AlFeIn4 (Cmmm) was studied in ML-r²SCAN, where its plasma frequency equals 3.33 eV.
Within ML-r²SCAN, FeCu2Pt8 (C2/m) is found to have a plasma frequency of 3.39 eV.
Within ML-r²SCAN, Hf8Mg5 (R-3m, No. 166) is found to have a plasma frequency of 2.17 eV.
Au11Sr3 (Immm, No. 71) was studied in ML-r²SCAN, where its plasma frequency equals 4.35 eV.
Within ML-r²SCAN, Sc3Pb2S (P63/mmc) is found to have a plasma frequency of 3.48 eV.
Within ML-r²SCAN, Pd5Zn3 (P4/mmm, No. 123) is found to have a plasma frequency of 5.86 eV.
GeLa8Sb5 (I-4, No. 82) was studied in ML-r2SCAN+rVV10, where its plasma frequency equals 1.76 eV.
La4RuCu3 (P4/mmm) was studied in ML-r²SCAN, where its plasma frequency equals 4.15 eV.
Within ML-r²SCAN, CrDySi3 (I4mm, No. 107) is found to have a plasma frequency of 2.90 eV.
Cu2Ni3Ta4Yb3 (P63/mmc, No. 194) was studied in ML-r²SCAN, where its plasma frequency equals 1.94 eV.
Within ML-r²SCAN, AgHfTaV (Cmm2, No. 35) is found to have a plasma frequency of 3.00 eV.
Cu2InPt9 (P4/mmm, No. 123) was studied in ML-r²SCAN, where its plasma frequency equals 5.19 eV.